Estimated by a model fitted to DFT

compound; theory; remark; ideal work of separation [J/m²]
NbAs(001) covered by YB12(100); estimated r²SCAN+rVV10; -; 4.2
Fd-3m PrPt2(111) on Pm-3m VIr3(111); estimated r²SCAN+rVV10; -; 4
SrZn2As2(0001) covered by LaSe(100); estimated r²SCAN+rVV10; this method failed a lab check: work of separation; 0.9
trigonal La2O3(0001) covered by V3Sb(111); estimated r²SCAN+rVV10; this method failed a lab check: work of separation; 2.6
NbAs(001) covered by Mo5Si3(100); estimated r²SCAN+rVV10; -; 4.8
KZnF3(100) covered by NbRh3(100); estimated r²SCAN+rVV10; this method failed a lab check: work of separation; 1.7
PrMg(110) covered by Cu6Sn5(001); estimated r²SCAN+rVV10; -; 2.2
TaP(101) covered by NiSb2(010); estimated r²SCAN+rVV10; -; 1.7
Im-3m Ta(111) on I41md NbAs(001); estimated r²SCAN+rVV10; -; 4.6
P-62m Pd2Si(11-21) on P4/mmm FePt(101); estimated r²SCAN+rVV10; -; 3.4
P63/mmc Pt2B(0001) on F-43m HoNiSb(110); estimated r²SCAN+rVV10; this method failed a lab check: work of separation; 2.9
Rh(111) covered by Pt2Si3(10-10); estimated r²SCAN+rVV10; -; 3.7